Task: estimate the ML-r2SCAN meta-GGA result for the silicon–barium anti-site defect pair in Ba2SiO4 (space group P4_2/ncm) (charge: 0).
Answer: energy required to interchange two atoms on nearby lattice sites 7.77 eV

Q: What does ML-r2SCAN and PBEsol+U give for Li2ZnSiTe4 (space group I-42m)?
A: The electronic dielectric constant is 7.21.

Task: estimate the ML-r2SCAN meta-GGA result for Cs2NaOsO4 (space group C2).
Answer: predicted electronic band gap 0.56 eV

Task: estimate the ML-r2SCAN meta-GGA result for In4HfRu(BO3)6 (space group P-1).
Answer: predicted electronic band gap 0.93 eV

Task: estimate the ML-r2SCAN+rVV10 result for Fm-3m NaF(100) on C2/m Gd3BiO3(001) (remark: this method failed a lab check).
Answer: work of separation per unit area 0.51 J/m²

Task: estimate the ML-r2SCAN meta-GGA result for a dilute Ge impurity in bcc Cr.
Answer: solution enthalpy referenced to the pure solute element 0.01 eV

Task: estimate the ML-r2SCAN+rVV10 with HSE06 band edges result for an I-42d AgAlTe2 (101)/P4mm BaTiO3 (110) heterostructure, lattice match 2.
Answer: valence band discontinuity ΔE_v (positive if higher in AgAlTe2) 2.77 eV

Q: What does ML-r2SCAN meta-GGA give for Mg2P2O7(001) surface (space group P-1)?
A: The IP is 7.86 eV.

Q: What does ML-r2SCAN+rVV10 give for the (100) surface of La3Co4Ga7 (space group C2/m)?
A: The surface formation energy is 1.26 J/m².

Q: What does ML-r2SCAN with hybrid band edges give for Si0.7Ti0.3O2 on top of 1L-MoSe2 (remark: a learned potential made the glass; this method failed a lab check)?
A: The CBO (Si0.7Ti0.3O2 minus MoSe2) is 1.08 eV.

Q: What does ML-r2SCAN meta-GGA give for Sr2Pd4Ge3Si (space group P-4m2)?
A: The shear modulus G is 32.6 GPa.

Task: estimate the ML-r2SCAN, quasi-harmonic to first order result for Sr3YCu2AgBiO9 (space group Fmm2).
Answer: average linear CTE at 300 K (r2SCAN) 12.7 ×10⁻⁶ K⁻¹